Estimates for ideal, clean interfaces

Task: estimate the estimated r²SCAN+rVV10 result for WSi2 (101) on an InTe (110) substrate.
Answer: work of separation 1.5 J/m2

Task: estimate the estimated r²SCAN+rVV10 result for Sn (110) on an YP (100) substrate.
Answer: work of separation 0.8 J/m2

Q: What does estimated r²SCAN+rVV10 give for Te2O5 (001) on a SnS2 (0001) substrate?
A: The work of separation is 0.2 J/m2.

Task: estimate the estimated r²SCAN+rVV10 result for a film of Sc (0001) on Y2Si2O7 (110) (remark: this method failed a lab check: a work of adhesion's change between two substrates).
Answer: work of separation 1.7 J/m2